Estimated by a model fitted to DFT

According to ML-predicted r2SCAN+rVV10, Pm-3m NdHg(110) on I4/mmm NbGa3(112) has an ideal work of separation of 2.18 J m⁻².
At the ML-predicted r2SCAN+rVV10 level, cubic CsH(110) on top of perovskite GdGaO3(001) shows an ideal work of separation of 0.61 J m⁻².
At the ML-predicted r2SCAN+rVV10 level, cubic SrTl(111) on top of L12 CuAu3(110) shows an ideal work of separation of 2.48 J m⁻².
At the ML-predicted r2SCAN+rVV10 level, I4/mmm HfH2(101) on Fd-3m Ge(100) (remark: this method failed a lab check: work of separation) shows an ideal work of separation of 2.02 J m⁻².
At the ML-predicted r2SCAN+rVV10 level, F-43m GaSb(100) on Fm-3m TmN(100) shows an ideal work of separation of 0.84 J m⁻².
According to ML-predicted r2SCAN+rVV10, orthorhombic CaAg(001) on top of cubic KZnF3(100) (remark: this method failed a lab check: work of separation) has an ideal work of separation of 1.4 J m⁻².
According to ML-predicted r2SCAN+rVV10, Pm-3m LuMg(110) on P63/mmc Mg(10-10) has an ideal work of separation of 1.8 J m⁻².
According to ML-predicted r2SCAN+rVV10, trigonal SrMg2Bi2(0001) on top of cubic CaO(100) has an ideal work of separation of 0.8 J m⁻².
At the ML-predicted r2SCAN+rVV10 level, cubic MgAg(100) on top of rhombohedral AgScO2(01-12) (remark: this method failed a lab check: work of separation) shows an ideal work of separation of 1.73 J m⁻².
At the ML-predicted r2SCAN+rVV10 level, orthorhombic Co2Si(100) on top of orthorhombic Nb5B6(010) shows an ideal work of separation of 5.95 J m⁻².
At the ML-predicted r2SCAN+rVV10 level, P42/mnm IrO2(101) on Fm-3m YSe(100) shows an ideal work of separation of 3.35 J m⁻².
At the ML-predicted r2SCAN+rVV10 level, hexagonal HfB2(10-11) on top of B2 ErMg(110) shows an ideal work of separation of 2.89 J m⁻².
At the ML-predicted r2SCAN+rVV10 level, Pm-3m HoTl(100) on Pnma Ir2Si(001) shows an ideal work of separation of 4.2 J m⁻².
According to ML-predicted r2SCAN+rVV10, monoclinic TaSb2(10-1) on top of tetragonal Nb5Te4(110) has an ideal work of separation of 0.73 J m⁻².
At the ML-predicted r2SCAN+rVV10 level, tetragonal TiSb2(101) on top of fcc Cu(111) shows an ideal work of separation of 2.15 J m⁻².
At the ML-predicted r2SCAN+rVV10 level, η′-Cu6Sn5(110) on top of tetragonal BaWO4(001) (remark: this method failed a lab check: work of separation) shows an ideal work of separation of 0.52 J m⁻².
According to ML-predicted r2SCAN+rVV10, monoclinic TaSb2(10-1) on top of cubic TiIr3(100) has an ideal work of separation of 3.08 J m⁻².
At the ML-predicted r2SCAN+rVV10 level, P42/mnm MoO2(001) on P63/mmc Ta2AlC(0001) shows an ideal work of separation of 3.87 J m⁻².
At the ML-predicted r2SCAN+rVV10 level, WC-type MoP(10-11) on top of monoclinic TiO(001) shows an ideal work of separation of 2.69 J m⁻².
At the ML-predicted r2SCAN+rVV10 level, Pu2C3-type Y2C3(100) on top of orthorhombic Sr3As4(110) (remark: this method failed a lab check: work of separation) shows an ideal work of separation of 1.34 J m⁻².
According to ML-predicted r2SCAN+rVV10, Ru(0001) on top of LaScO3(001) (remark: this method failed a lab check: a work of adhesion's change between two substrates) has an ideal work of separation of 1.76 J m⁻².
According to ML-predicted r2SCAN+rVV10, Ir(111) on top of Ti-terminated Ti3SiC2(0001) (remark: this method has passed no lab check, and failed one on pairs that react) has an ideal work of separation of 6.11 J m⁻².
At the ML-predicted r2SCAN+rVV10 level, orthorhombic Au2O3(010) on top of monoclinic TaON(111) shows an ideal work of separation of 1.89 J m⁻².
At the ML-predicted r2SCAN+rVV10 level, hexagonal Be(10-11) on top of hexagonal NiAs(10-10) shows an ideal work of separation of 1.94 J m⁻².
At the ML-predicted r2SCAN+rVV10 level, wurtz-kesterite Ag2ZnSiS4(010) on top of hexagonal LiO(10-10) shows an ideal work of separation of 0.29 J m⁻².
At the ML-predicted r2SCAN+rVV10 level, cubic SrF2(110) on top of hexagonal InGaO3(0001) shows an ideal work of separation of 1.1 J m⁻².
According to ML-predicted r2SCAN+rVV10, tetragonal SrHCl(001) on top of orthorhombic SrBi2Ta2O9(100) has an ideal work of separation of 0.53 J m⁻².
According to ML-predicted r2SCAN+rVV10, cubic TiIr3(110) on top of cubic MgAg(110) has an ideal work of separation of 3.57 J m⁻².
At the ML-predicted r2SCAN+rVV10 level, P63/mcm Mn5Ge3(10-10) on P4/mmm NbIr(101) shows an ideal work of separation of 3.46 J m⁻².
At the ML-predicted r2SCAN+rVV10 level, Fm-3m SrF2(110) on I-4 ZnAl2Te4(100) shows an ideal work of separation of 0.16 J m⁻².
According to ML-predicted r2SCAN+rVV10, trigonal La2O3(01-11) on top of zinc-blende BeTe(111)A has an ideal work of separation of 1.22 J m⁻².
At the ML-predicted r2SCAN+rVV10 level, P63/mmc PtSb(10-10) on F-43m NiMnSb(111) shows an ideal work of separation of 2.3 J m⁻².